# Properties predicted by machine learning for possibly hypothetical materials (not calculations)

NaGeS3 (Pna2_1) / ML-HSE06 / predicted band gap: 3.08 eV
VMg3LiSi3P8 (P-4) / ML-r2SCAN / bulk modulus: 69 GPa
AlAsSb (75% Sb)/GaAsSb (68.75% Sb) interface grown on AlAs0.3125Sb0.6875(001) / ML-HSE06+SOC (remark: this method failed a lab check) / electron barrier from the first layer into the second: -0.52 eV
CsYBe2F8 (R32) / ML-r2SCAN / static permittivity: 5.76
AgCr3Zn2AsO11 (R-3) / ML-r2SCAN+rVV10 / mean lattice thermal conductivity with one isotope of each element at 300 K by the Boltzmann equation in r2SCAN: 5.4 W/(m K)
Cu4GeP10 (R3m), Cu monovacancy (V_Cu), at the chemical potential limit most favorable to the defect / ML-r2SCAN with HSE06 band edges (remark: further charges may be stable) / formation energy with Fermi level in mid gap: 0.94 eV
ScLaSb2 (Immm) / ML-PBEsol / resistivity at 300 K: 28.8 μΩ cm
GaN/In0.375Al0.5Ga0.125N interface grown on Al0.1875Ga0.8125N(10−10) / ML-HSE06+SOC (remark: this method failed a lab check) / hole barrier from the first layer into the second: -0.12 eV